Compound	Symmetry	Case	Theory	Remark	Result
Sn3TcN4	Pmn21	-	ML-r2SCAN, from the Fermi surface	-	⟨ω_p⟩ 1.9 eV
Mo2O11P2	Pnma	H in an interstitial position, at the allowed chemical potentials that minimize its formation energy	ML-r2SCAN with HSE06 band edges	further charges may be stable	formation energy (E_F = E_g/2) -0.3 eV